| compound | functional | remark | Schottky barrier to the conduction band [eV] |
|---|---|---|---|
| cubic HfN(100)/rhombohedral RbNdSe2(0001) | ML-r²SCAN+rVV10 with HSE06 band edges | this method failed a lab check; 4f levels left out | 2.09 |
| cubic Ta(110)/rhombohedral Bi2Te2S(0001) | ML-r²SCAN+rVV10 with HSE06 band edges | this method failed a lab check | -0.68 |
| trigonal Sb2Te(0001)/orthorhombic BaBr2(001) | ML-r²SCAN+rVV10 with HSE06 band edges | this method failed a lab check | 2.95 |
| Fd-3m LiGa(100) on R-3m CuCrO2(1-102) | ML-r²SCAN+rVV10 with HSE06 band edges | this method failed a lab check | 1.52 |
| cubic Au(100)/cubic GaN(110) | ML-r²SCAN+rVV10 with HSE06 band edges | this method failed a lab check | 1.16 |
| orthorhombic PdSi(101)/orthorhombic BaZnF4(110) | ML-r²SCAN+rVV10 with HSE06 band edges | this method failed a lab check | 2.98 |
| tetragonal TiAl(001)/orthorhombic InPO4(112) | ML-r²SCAN+rVV10 with HSE06 band edges | this method failed a lab check | 0.66 |
| tetragonal Mo2N(001)/tetragonal SnO2(100) | ML-r²SCAN+rVV10 with HSE06 band edges | this method failed a lab check | -0.39 |
| cubic Co(110)/rhombohedral B(11-20), coincidence cell 2 | ML-r²SCAN+rVV10 with HSE06 band edges | this method failed a lab check | 1.87 |
| tetragonal TaAs(001)/orthorhombic K2Se3(110) | ML-r²SCAN+rVV10 with HSE06 band edges | this method failed a lab check | 0.99 |
| Fm-3m NbN(100) on Pnma YScO3(001), fit 4 | ML-r²SCAN+rVV10 with HSE06 band edges | this method failed a lab check | 2.39 |
| monoclinic NbSb2(20-1)/monoclinic HfZrO4(001) [ferroelectric hafnia (100)] | ML-r²SCAN+rVV10 with HSE06 band edges | this method failed a lab check | 1.68 |
| Fm-3m Au(111) on Pa-3 MgSe2(100) | ML-r²SCAN+rVV10 with HSE06 band edges | this method failed a lab check | 1.51 |
| Fm-3m Ag(100) on P-3m1 BaMg2As2(0001) | ML-r²SCAN+rVV10 with HSE06 band edges | this method failed a lab check | 0.56 |
| cubic Cu3Au(100)/rhombohedral Bi2Te2S(0001) | ML-r²SCAN+rVV10 with HSE06 band edges | this method failed a lab check | -0.77 |
| Pnma Ni2Si(001) on I-42m Cu2CdGeTe4(001) | ML-r²SCAN+rVV10 with HSE06 band edges | this method failed a lab check | 0.19 |
| orthorhombic HfSi(001)/orthorhombic Y3TaO7(010) | ML-r²SCAN+rVV10 with HSE06 band edges | this method failed a lab check | 1.14 |
| tetragonal TiAl3(112)/orthorhombic InGaN2(010) [wurtzite (10-10)], coincidence cell 3 | ML-r²SCAN+rVV10 with HSE06 band edges | this method failed a lab check | -0.13 |
| cubic TbMg(100)/tetragonal Ba2ZrO4(001) | ML-r²SCAN+rVV10 with HSE06 band edges | this method failed a lab check; 4f levels left out | 0.13 |
| trigonal PtSe2(0001)/orthorhombic SrIn2O4(100) | ML-r²SCAN+rVV10 with HSE06 band edges | this method failed a lab check | 1.64 |
| cubic TiN(100)/orthorhombic GdScO3(001), coincidence cell 2 | ML-r²SCAN+rVV10 with HSE06 band edges | this method failed a lab check; 4f levels left out | 2.31 |
| TaN(11-20) (P-6m2)/orthorhombic Cd2GeAs4(001) | ML-r²SCAN+rVV10 with HSE06 band edges | this method failed a lab check | 0.65 |
| cubic Cr(100)/trigonal Ge2Sb2Te5(0001) | ML-r²SCAN+rVV10 with HSE06 band edges | this method failed a lab check | 0.04 |
| Pm-3m Cu3Au(100) on I-42d ZnSnP2(101) | ML-r²SCAN+rVV10 with HSE06 band edges | this method failed a lab check | 1.02 |
| orthorhombic Cr3C2(001)/tetragonal AlGaAs2(112) [zincblende (110)] | ML-r²SCAN+rVV10 with HSE06 band edges | this method failed a lab check | 0.64 |
| trigonal Co2AlSi2(01-11)/cubic GeTe(100) | ML-r²SCAN+rVV10 with HSE06 band edges | this method failed a lab check | 0.38 |
| P6/mmm YCu5(10-10) on P63mc AlN(11-20) | ML-r²SCAN+rVV10 with HSE06 band edges | this method failed a lab check | 2.65 |
| Immm V3B4(001) on Pnma LaGaO3(100) | ML-r²SCAN+rVV10 with HSE06 band edges | this method failed a lab check | 1.61 |
| tetragonal TiH2(101)/monoclinic InTaO4(010) | ML-r²SCAN+rVV10 with HSE06 band edges | this method failed a lab check | 1.29 |
| hexagonal TaB2(0001)/tetragonal Ba2HfS4(001) | ML-r²SCAN+rVV10 with HSE06 band edges | this method failed a lab check | -0.95 |
| cubic LaPb3(111)/orthorhombic MoO3(100) | ML-r²SCAN+rVV10 with HSE06 band edges | this method failed a lab check | 0.23 |
| cubic NiAl(110)/tetragonal Cu2ZnSiTe4(001) | ML-r²SCAN+rVV10 with HSE06 band edges | this method failed a lab check | 0.48 |